ML-r²SCAN predicts that SrRu7N (space group Cmc21) has a predicted energy gap of 0.00 eV.
ML-r²SCAN gives NaBr·2H2O (space group P21/c) a predicted energy gap of 4.96 eV.
ML-r²SCAN predicts that rhombohedral P2CdIrO6 (space group R-3) has a predicted energy gap of 1.52 eV.
ML-r2SCAN+U+rVV10 gives orthorhombic Cu2ZnO3 (space group Pmmn) a predicted energy gap of 1.62 eV.
ML-r²SCAN predicts that trigonal SmTi3Al6Zn11Ni (space group P-3m1) (remark: 4f levels left out) has a predicted energy gap of 0.00 eV.
ML-r²SCAN predicts that tetragonal Ga2Ag (space group P4/mmm) has a predicted energy gap of 0.00 eV.
ML-r²SCAN predicts that triclinic Ga7Nb24RhO72 (space group P-1) has a predicted energy gap of 1.56 eV.
ML-r2SCAN+rVV10 predicts that cubic PCl3 (space group I-43m) has a predicted energy gap of 4.27 eV.
ML-r²SCAN gives cubic Lu2Ga10Co3Rh5 (space group Fm-3m) a predicted energy gap of 0.00 eV.
ML-r2SCANh predicts that Sr4ZnO5 (space group P21/m) has a predicted energy gap of 3.92 eV.
ML-r²SCAN predicts that tetragonal La2TiAu3Al4 (space group P-4m2) has a predicted energy gap of 0.00 eV.
ML-r2SCAN+rVV10 gives tetragonal Na2Ga6Hg3Po13 (space group I-4) a predicted energy gap of 0.00 eV.
ML-r²SCAN gives Ta3Nb12Al4Si3C9 (space group P63/mmc) a predicted energy gap of 0.00 eV.
ML-r2SCAN+U+rVV10 gives monoclinic Na3Cu5SO9 (space group C2/c) a predicted energy gap of 0.94 eV.
ML-r²SCAN gives orthorhombic GaSi2 (space group Cmmm) a predicted energy gap of 0.00 eV.
ML-r²SCAN predicts that Ni2Cu2Pd (space group P4/mbm) has a predicted energy gap of 0.00 eV.